- Sb₂Mo₂O₁₁(010) surface (P-1, #2): ML-r2SCAN+U γ_surf 0.65 J/m2
- PbSnO₃/AgNbO₃ heterojunction grown on SrSnO₃(001): an ML model of a dielectric-dependent hybrid with spin–orbit coupling (remark: this method failed a lab check) valence band step from AgNbO₃ to PbSnO₃ -0.22 eV
- Bi6Te2SeO18 (P21/m), interstitial O: ML-DFT-HSE06 (remark: further charges may be stable) ε(+1/0) − E_v 0.88 eV
- CuGaSeS (I212121): ML-r2SCANh ε_∞ 7.30
- Cu (001)–orthorhombic perovskite-type SrHfO₃ (001) interface: ML-r2SCAN+rVV10 with HSE06 band edges φ_Bn 2.01 eV
- MoMn₂(111) surface (Fd-3m, #227): ML-DFT-r2SCAN γ_surf 2.49 J/m2
- GaAlSb2 (R3m), Ce on Ga's site: an ML model of the study of a defect (r2SCAN, against HSE06's band edges) (remark: further charges may be stable) defect formation enthalpy at mid-gap E_F under the growth conditions most favourable to the defect 2.69 eV
- Cu₄TiTe₄ (I-42m, #121), Cu_Ti–Ti_Cu double antisite, charge: 0: ML-DFT-r2SCAN antisite pair formation energy (nearby sites) 1.73 eV
- LiInP₂Se₄S₂ (P-1, #2): ML-DFT-HSE06 predicted band gap 2.48 eV
- PdZn/ZrO₂ stack: ML-DFT-r2SCAN (remark: a learned potential made the glass) work of separation with slabs frozen at the interface geometry 1.03 J/m2
- Ba2Ir4In13 (Cmc21): ML-DFT-r2SCAN Drude plasma energy ħΩ_p 2.53 eV
- Al₀.₆B₀.₄O₁.₅/Ge gate stack: ML-r2SCAN with hybrid band edges (remark: a learned potential made the glass; this method failed a lab check) electron barrier height 3.69 eV